Learned estimates of DFT results for known or invented materials (not simulated directly):

At the ML-BEEF-vdW, on RPBE's structures level, the (001) face of Y₄PtSe₃ (space group No. 139) shows a BEEF-vdW oxygen adsorption energy E_ads of -1.50 eV.